compound; symmetry; functional; remark; result
4H-SiC with an a-Y₀.₈Si₀.₂O₀.₃₆N₀.₈₃ overlayer; -; ML-r2SCAN with hybrid band edges; "a learned potential made the glass; this method failed a lab check"; electron barrier -0.1 eV
tetragonal Au1 Mn12 Rh5 Zr1; P4/mmm, No. 123; ML-r²SCAN; -; shear modulus 70 GPa